Q: What does ML-r²SCAN give for HfTa2C3 [Immm, #71]?
A: The reflectivity at 633 nm is 53.4 %.